Rough figures, taken from calculations and perturbed at random

approximate HSE06 run on 4H-SiC (space group P63mc), N on C's site next to interstitial O finished: transition level above valence band (+1/-1) = 1.76 eV